ML-r²SCAN+D3 gives Se80Si14As6 glass (remark: a learned potential made the glass) a predicted Eg (without band tails) of 1.83 eV.
ML-r²SCAN+rVV10 predicts that the cubic YPd3(100)/cubic perovskite KTaO3(100) interface (remark: this method failed a lab check) has an interfacial work of separation of 0.96 J/m2.
ML-r²SCAN+rVV10 with HSE06 band edges gives Br_Se in monoclinic Cd3Te2Se (Cc) (in the growth that favours it most) (remark: further charges may be stable) a defect formation energy with EF halfway between the VBM and CBM of 0.06 eV.
ML-r²SCAN+rVV10 gives tetragonal Te2Y2Sb2Mo (I4/mmm) a plasma frequency of 2.88 eV.
ML-r²SCAN gives cubic ZrRhZn2 (Fm-3m) a bulk resistivity at room temperature of 48 μΩ·cm.
ML-r²SCAN predicts that orthorhombic ZnLaTiS3 (Cmcm) has a predicted energy gap of 0.15 eV.
ML-HSE06 + SOC gives the interface of Ge with SiGe (96.875% Ge), (001) orientation, at the in-plane lattice constant of InP (remark: this method failed a lab check) a conduction band offset ΔEc (positive if lower in the first layer) of 0.02 eV.
ML-r²SCAN gives amorphous Si76Y24 oxynitride with 12% N (remark: a learned potential made the glass) a per-atom formation energy of -2.86 eV/atom.
ML-r²SCAN+rVV10 with HSE06 band edges predicts that Cd(0001) on top of LaPO4(001) (monazite structure) has an electron barrier height of 2.84 eV.
ML-HSE06 gives Rh_Ga in triclinic SrGa3ON3 (P1) (remark: further charges may be stable) a transition level ε(0/+1) measured from the VBM of 1.32 eV.
ML-r²SCAN+rVV10 with HSE06 band edges gives Li_i in tetragonal Li2MoS4 (P-42m) (remark: further charges may be stable) a transition level ε(0/+1) measured from the VBM of 1.75 eV.
ML-r²SCAN predicts that cubic LiY2NbO6 (I213) (remark: without LO-TO splitting) has a top zone-centre optical mode of 782 cm-1.